Estimated by a model fitted to DFT

According to ML-r2SCAN+rVV10, Cmcm Pd3Te2(010) on Pm-3m Ba3SnO(100) has a work of separation of 1.88 J/m².